Machine-learning estimates, not calculations

Tl (0001)/MoB (110) stack by surrogate r2SCAN+rVV10 (remark: this method has passed no lab check, and failed one on pairs that react) => work of separation 1.58 J/m²
Pnma Co2Si(001) on P42/mnm ZnF2(101) by surrogate r2SCAN+rVV10 (remark: this method failed a lab check: work of separation) => work of separation 0.96 J/m²
Ti (0001)/Ta2C (01−11) stack by surrogate r2SCAN+rVV10 (remark: this method has passed no lab check, and failed one on pairs that react) => work of separation 4.41 J/m²
I4/mmm Pt2Si(101) on Pbca HfO2(010) by surrogate r2SCAN+rVV10 (remark: this method failed a lab check: work of separation) => work of separation 1.26 J/m²
A15 Nb3Au (100)/orthorhombic Nb3B4 (001) stack by surrogate r2SCAN+rVV10 => work of separation 4.6 J/m²
fcc Ag (100)/tetragonal Ta3B2 (100) stack by surrogate r2SCAN+rVV10 => work of separation 2.73 J/m²
L12 ThRh3 (110)/rock-salt ThSe (100) stack by surrogate r2SCAN+rVV10 => work of separation 3.44 J/m²
orthorhombic CrB (021)/hexagonal TaS2 (0001) stack by surrogate r2SCAN+rVV10 => work of separation 2.77 J/m²
cubic VN (100)/cubic HfN (100) stack by surrogate r2SCAN+rVV10 => work of separation 2.04 J/m²
tetragonal FeF2 (101)/orthorhombic InS (010) stack by surrogate r2SCAN+rVV10 => work of separation 0.98 J/m²
hexagonal Sr (0001)/rhombohedral Bi2Te2Se (0001) stack by surrogate r2SCAN+rVV10 (remark: this method failed a lab check: work of separation) => work of separation 1.32 J/m²
γ′-Cu3Al (001)/hexagonal La (0001) stack by surrogate r2SCAN+rVV10 => work of separation 2.57 J/m²
Pnnm PtGe2(110) on R-3m RbSmS2(10-14) by surrogate r2SCAN+rVV10 (remark: this method failed a lab check: work of separation) => work of separation 0.75 J/m²
bcc Mo (110)/anti-ThCr2Si2-type Gd2BiO2 (101) stack by surrogate r2SCAN+rVV10 => work of separation 2.13 J/m²
cubic ZnSe (111)B/hexagonal AcCl3 (10-10) stack by surrogate r2SCAN+rVV10 => work of separation 0.24 J/m²
Im-3m Li(100) on Fm-3m Co2MnAl(111) by surrogate r2SCAN+rVV10 => work of separation 2.57 J/m²